Rough figures, taken from calculations and perturbed at random.

In the approximate r2SCAN+rVV10 with HSE06 band edges description of the 2D heterostructure MoTeSe/HfSe2, the CBO (MoTeSe relative to HfSe2) is about 0.24 eV.
For the 2D heterostructure MoSTe/InSe, the CBO (MoSTe relative to InSe) expected from approximate r2SCAN+rVV10 with HSE06 band edges is about 1.19 eV.
For the 2D heterostructure W0.5Mo0.5Te2/PtSeS, the approximate r2SCAN+rVV10 with HSE06 band edges CBO (Mo0.5W0.5Te2 relative to PtSeS) is about 0.9 eV.
The approximate r2SCAN+rVV10 with HSE06 band edges functional places the CBO (TiNBr relative to ZnPS3) for TiNBr on ZnPS3 at about -1.9 eV.
The approximate r2SCAN+rVV10 with HSE06 band edges value of the CBO (ZrSeS relative to WSSe) for the 2D heterostructure ZrSeS/WSSe is about -1.4 eV.
At the approximate r2SCAN+rVV10 with HSE06 band edges level, the CBO (WSSe relative to PtSSe) for the 2D heterostructure WSSe/PtSSe is 0.35 eV.
For reference, the approximate r2SCAN+rVV10 with HSE06 band edges CBO (MoTe2 relative to SnSe) for the 2D heterostructure MoTe2/SnSe is -0.63 eV.
Our approximate r2SCAN+rVV10 with HSE06 band edges estimate of the CBO (MoTeSe relative to CdPSe3) for the 2D heterostructure MoTeSe/CdPSe3 is -0.27 eV.
